Estimates from a network trained on simulations for known or invented materials.

When the (12-30) surface of Zr2Pt2Au (space group P-6) is calculated with ML-r2SCAN, the surface energy σ is 1.68 J/m^2.
We ran ML-r²SCAN+rVV10 on the BaBi2Br7F(001) surface (space group Pnma) and found that its surface energy σ is 0.19 J/m^2.
When the Sc2ZrTlP2S2(11-20) surface (space group R-3m) is calculated with ML-r²SCAN+rVV10, the surface energy σ is 1.04 J/m^2.
When the SrHfSnS5(011) surface (space group P212121) is calculated with ML-r2SCAN, the surface energy σ is 0.42 J/m^2.